Neural-network predictions for materials that may not exist

| formula | space group | method | cohesive energy of the solid [eV per atom] |
|---|---|---|---|
| Cu3RhY2 | R-3m | ML-r2SCAN | 4.66 |
| Hf10Si7 | P-31m | ML-r2SCAN | 6.49 |
| Mg8Ta20Zn2Ni2C19 | P4/mmm | ML-r2SCAN | 6.93 |
| PdErGe | Pmmn | ML-r2SCAN | 5.14 |
| Sn2Ba5Sb | I4/mcm | ML-r2SCAN | 3.34 |
| Ca10Si15Ag6Ge10Ir4 | C2/m | ML-r2SCAN | 4.36 |
| SrCPt2Al | I-4m2 | ML-r2SCAN | 5.46 |
| Y7Pd2Au | Cmc21 | ML-r2SCAN | 4.62 |
| Ag8In4AsP3Se16 | P3 | ML-r2SCAN+rVV10 | 3.17 |
| LuTi2OV2 | P3 | ML-r2SCAN | 5.33 |
| Ta8ZnSi2 | C2/m | ML-r2SCAN | 7.04 |
| Pt6Ag3Ni2Sc2Sr | P-4m2 | ML-r2SCAN | 5.01 |